Surrogate-model predictions

When P4₂/mnm NiF₂(100) grown on P2₁/m TiS₃(001) is calculated with ML-predicted r²SCAN+rVV10, the work of separation is 0.26 J/m2.
When P2₁3 PdGa(100) grown on P4/nmm PaAs₂(001) is calculated with ML-predicted r²SCAN+rVV10, the work of separation is 1.55 J/m2.
When P6/mmm LaGa₂(101̄1) grown on R3̄m Ti₅Al₂C₃(0001) is calculated with ML-predicted r²SCAN+rVV10, the work of separation is 2.89 J/m2.
We ran ML-predicted r²SCAN+rVV10 on Fm3̄m Co(100) grown on C2/c CaGa₄O₇(110) (remark: this method failed a lab check: work of separation) and found that its work of separation is 1.65 J/m2.
We ran ML-predicted r²SCAN+rVV10 on Pm3̄m Sc₃InN(110) grown on I4/mmm Sm₂O₂Te(103) (remark: this method failed a lab check: work of separation) and found that its work of separation is 1.73 J/m2.
When Fm3̄m Ca(100) grown on P6₃/mmc MnSb(101̄0) is calculated with ML-predicted r²SCAN+rVV10, the work of separation is 1.82 J/m2.
We ran ML-predicted r²SCAN+rVV10 on the CoSi₂(110) (fluorite structure)–Co(0001) interface (remark: this method has passed no lab check, and failed one on pairs that react) and found that its work of separation is 4.3 J/m2.
We ran ML-predicted r²SCAN+rVV10 on P4₂/mnm IrO₂(100) grown on I4̄2d AgAlTe₂(110) (remark: this method failed a lab check: work of separation) and found that its work of separation is 1.63 J/m2.
When Fm-3m InTe(111) on P63/mcm Ti5Si3(0001) is calculated with ML-predicted r²SCAN+rVV10, the work of separation is 2.63 J/m2.
We ran ML-predicted r²SCAN+rVV10 on Pm3̄m PdCu₃(110) grown on P4̄m2 InGaSb₂(112) [zincblende (110)] (remark: this method failed a lab check: work of separation) and found that its work of separation is 2.33 J/m2.
When P63/mmc TaS2(0001) on Pm-3m HfIr3(100) is calculated with ML-predicted r²SCAN+rVV10, the work of separation is 2.81 J/m2.
When Pm3̄m YPt₃(100) grown on P3̄m1 La₂O₂Se(011̄1) is calculated with ML-predicted r²SCAN+rVV10 (remark: this method failed a lab check: work of separation), the work of separation is 1.46 J/m2.
When Fm3̄m CaTe(100) grown on I4₁/amd HfSiO₄(110) is calculated with ML-predicted r²SCAN+rVV10, the work of separation is 0.51 J/m2.
We ran ML-predicted r²SCAN+rVV10 on Fm-3m Pb(111) on Fm-3m ScS(100) and found that its work of separation is 0.7 J/m2.
We ran ML-predicted r²SCAN+rVV10 on I4/mmm NbGa₃(001) grown on Im3̄m Fe(100) and found that its work of separation is 3.92 J/m2.
We ran ML-predicted r²SCAN+rVV10 on F4̄3m BP(100) grown on Fm3̄m PbTe(100) and found that its work of separation is 1.55 J/m2.